{"compound": "SrCo5Sn7GeAu", "space_group": "I4/mmm, tetragonal", "method": "ML-r2SCAN meta-GGA", "elastic constant C11 [GPa]": 182}
{"compound": "C4H8GaF4N5", "space_group": "P-1, triclinic", "method": "ML-r²SCAN+rVV10", "energy separation between the two highest valence bands [eV]": 0.040}
{"compound": "Y2In3SnAs8Cl3", "space_group": "P1", "method": "ML-r²SCAN+rVV10", "cohesive energy Ec [eV/atom]": 3.76}
{"compound": "La3ScMnGe6Mo4C2", "space_group": "P-43m, cubic", "method": "ML-r2SCAN meta-GGA", "total DOS at the Fermi energy [per eV per atom]": 0.390}
{"compound": "Sr3Ga3N5", "space_group": "P-1, triclinic", "method": "ML-HSE06 hybrid DFT", "birefringence δ": 0.067}
{"compound": "Al3Pd2Au", "space_group": "P4/mmm, tetragonal", "method": "ML-r2SCAN meta-GGA", "longitudinal elastic wave velocity (vl) [km/s]": 4.86}
{"compound": "MnS3", "space_group": "C2/m", "method": "ML-r²SCAN+rVV10", "product of electrical resistivity ρ and carrier mean free path λ [×10⁻¹⁶ Ω m²]": 330}
{"compound": "SrTi2CoB3", "space_group": "Cmcm, orthorhombic", "method": "ML-r2SCAN meta-GGA", "elastic constant C11 [GPa]": 263}
{"compound": "Am2GeB2O8", "space_group": "C2/c", "method": "ML-r2SCAN meta-GGA", "constant-volume specific heat (Cv, 298 K) [J/(g K)]": 0.319}
{"compound": "La13Gd3O24", "space_group": "C2, monoclinic", "method": "ML-r²SCAN shifted to the HSE06 gap", "limiting efficiency of a 0.5-micrometre-thick solar cell based on the direct absorption spectrum [%]": 0.0}
{"compound": "amorphous Hf0.83Zr0.11Ta0.06O2.03", "method": "ML-r²SCAN with HSE06's shift", "remark": "a learned potential made the glass; this method failed a lab check", "index of refraction at 633 nm": 2.114}
{"compound": "Fr2MgBi6Pb15S26", "space_group": "Cm, monoclinic", "method": "ML-r²SCAN+rVV10", "density [g/cm^3]": 7.07}
{"compound": "Ba3SrO3", "space_group": "P21/m", "method": "ML-r2SCAN meta-GGA", "imaginary part of the interband dielectric function at 0.75 eV": 8.4}
{"compound": "La3NiGeSe7", "space_group": "P6_3, hexagonal", "method": "ML-r²SCAN+rVV10 and r²SCAN", "magnitude of the hydrostatic piezoelectric strain constant [pC/N]": 4.16}
{"compound": "Sr9Al2Ga6Mo3O30", "space_group": "P-1, triclinic", "method": "ML-r2SCAN meta-GGA", "electronic polarizability αe [Å³ per formula unit]": 58.4}
{"compound": "Fm-3m Ir(110) on Pm-3m TiTm(110)", "method": "ML-r²SCAN+rVV10", "interfacial contact potential [eV]": 1.43}